Surrogate-model predictions for materials that may not exist (not calculations).

Within ML-r2SCAN+rVV10, RbHgF3 (110) on a tin (100) substrate, lattice match 3 (remark: this method failed a lab check) is found to have an ideal work of separation of 1.10 J m⁻².
the manganese dioxide (101)/orthorhombic calcium stannate (001) heterojunction was studied in ML-r2SCAN+rVV10 with HSE06 band edges, where its valence band step from the substrate to the film equals 1.41 eV.
Within ML-r2SCAN+rVV10 with HSE06 band edges, a cadmium (0001)/lithium hydride (100) stack (remark: this method failed a lab check) is found to have an n-type barrier height of 1.85 eV.
Within ML-r2SCAN+U, Ca2MnMoO6 (R3) (remark: without LO-TO splitting) is found to have a highest phonon wavenumber at q = 0 (without LO–TO splitting) of 757 1/cm.
Zn15Co2Ag2IrPt4 (P4mm) was studied in ML-DFT-r2SCAN, where its ΔE_f equals -0.26 eV per atom.
the interface of GaAs0.25Sb0.75 with gallium phosphide on a (001) InP substrate was studied in ML-HSE06 + spin-orbit coupling (remark: this method failed a lab check), where its conduction band step from the first layer to the second layer equals -0.29 eV.
PdNiTe4 (P2/m) was studied in ML-r2SCAN+rVV10, where its ω_p equals 4.58 eV.
Within ML-r2SCAN with hybrid band edges, after melting in r2SCAN, amorphous Hf0.9Zr0.1O2 on monolayer MoSe2 (remark: this method failed a lab check) is found to have an electron injection barrier of 1.85 eV.
Within ML-DFT-r2SCAN, Cr3Si (P4/nmm) is found to have a modulus of elasticity in shear of 140 GPa.
LuAsO4 (I-4) was studied in ML-DFT-r2SCAN, where its average lattice thermal conductivity κ_L at 300 K without isotope scattering (Boltzmann transport equation, r2SCAN) equals 5.1 W/mK.
a-Si0.58B0.29Hf0.13O1.44N0.27 was studied in ML-r2SCAN+rVV10 (remark: a learned potential made the glass), where its formation energy per atom equals -2.59 eV per atom.
Mn4Cu3O7 (P42/mmc) was studied in ML-r2SCAN+U, where its modulus of elasticity in shear equals 30.4 GPa.